Surrogate-model predictions

At the ML-predicted r2SCAN+rVV10 level, Pm3̄m TmTl (110) on Fm3̄m Cu (110) shows a W_sep of 2.9 J/m². At the ML-predicted r2SCAN+rVV10 level, R3̄m MgAl₂Se₄ (0001) on R3̄m CuInO₂ (011̄2) shows a W_sep of 0.4 J/m². According to ML-predicted r2SCAN+rVV10, Pnma Pd3B(110) on P63/mmc Ru(10-11) has a W_sep of 4.3 J/m². At the ML-predicted r2SCAN+rVV10 level, P6₃/mmc Tb (0001) on P3̄m1 Pr₂O₂S (0001) (remark: this method failed a lab check: work of separation) shows a W_sep of 2 J/m². According to ML-predicted r2SCAN+rVV10, Fm3̄m TbAs (100) on Fd3̄m YRh₂ (100) has a W_sep of 2.4 J/m². At the ML-predicted r2SCAN+rVV10 level, P6/mmm SrPd₅ (112̄1) on Pmmn Cu₃Ge (100) shows a W_sep of 2.9 J/m². According to ML-predicted r2SCAN+rVV10, I4/mcm CoSn₂ (100) on Fm3̄m Pt (100) has a W_sep of 3.5 J/m². According to ML-predicted r2SCAN+rVV10, P6₃/mmc Hf (101̄0) on Cmce Ga (001) has a W_sep of 3.1 J/m². According to ML-predicted r2SCAN+rVV10, Cmcm YGe₃ (010) on Pnma SrHfO₃ (101) (remark: this method failed a lab check: work of separation) has a W_sep of 2.4 J/m². At the ML-predicted r2SCAN+rVV10 level, Fm3̄m ScB₁₂ (110) on I4/mcm Nb₅Si₃ (110) shows a W_sep of 4.5 J/m². According to ML-predicted r2SCAN+rVV10, Cmcm TiSi2(010) on P212121 BaSiO3(001) (remark: this method failed a lab check: work of separation) has a W_sep of 1 J/m². At the ML-predicted r2SCAN+rVV10 level, R3m NiS(11-20) on Fm-3m PaN(111) shows a W_sep of 4.2 J/m². According to ML-predicted r2SCAN+rVV10, R3̄m RbLuS₂ (0001) on I4̄2d ZnSnP₂ (110) has a W_sep of 0.3 J/m². At the ML-predicted r2SCAN+rVV10 level, Pmmn Cu₃Sn (001) on Pnma BaH₂ (100) (remark: this method failed a lab check: work of separation) shows a W_sep of 1 J/m². According to ML-predicted r2SCAN+rVV10, Fm3̄m Au (110) on P4̄m2 HgCdTe₂ (112) [zincblende (110)] (remark: this method failed a lab check: work of separation) has a W_sep of 1.1 J/m². According to ML-predicted r2SCAN+rVV10, Pnnm PtGe₂ (110) on Fd3̄m LaMg₂ (100) has a W_sep of 2.8 J/m².